formula	space group	system	method	remark	result
CuGaI3Cl	P1	-	ML-r2SCAN+rVV10	-	me* 0.8 mₑ
Fe2SrHfO6	Fm-3m	(110) surface	ML-r2SCAN	-	ionization potential 5.8 eV
SrOs3RhB4	Pc	-	ML-r2SCAN	-	bulk modulus 229 GPa
CuSc2O4	Cmc21	-	ML-r2SCAN	-	me* 5 mₑ
YCu4P2	R-3m	(01-18) surface	ML-r2SCAN	-	work function φ 4.1 eV
Ba2As2Bi	Cmmm	-	ML-r2SCAN+rVV10	-	Drude plasma frequency 3.4 eV
orthorhombic Na2PtO2(010) on top of tetragonal Ga2AsP(100) [zincblende (110)]	-	-	ML-r2SCAN+rVV10	this method failed a lab check	separation work 0.8 J m-2
TlInI4	R3c	-	ML-r2SCAN+rVV10	-	me* 1.0 mₑ
CsTi9C6O6	C2/m	neutral O vacancy, O-rich conditions	ML-r2SCAN	-	E_f 5.5 eV
Chevrel-phase LaMo6Se8	-	-	ML-r2SCAN	-	predicted band gap 0.0 eV
Ti6SN5	C2/m	(10-1) surface	ML-r2SCAN	-	work function φ 2.8 eV
BeGaAsTe	Pca2_1	-	ML-r2SCAN+rVV10	-	εs 11
SrCu2P2	P4/nmm	Cu and P on each other's sites, charge: 0	ML-r2SCAN	-	E_f (close antisite pair) 1.5 eV
R-3 ZnPtF6(01-12) on R-3c Al2O3(01-12)	-	-	ML-r2SCAN+rVV10	this method failed a lab check	separation work 1.2 J m-2
Rb3HoBr2Cl6	C2/m	-	ML-HSE06	4f levels left out	predicted band gap 3.6 eV
amorphous Na63Cu37 at 2.327 g/cm³	-	-	ML-r2SCAN+rVV10	a learned potential made the glass	Young's modulus of elasticity 35 GPa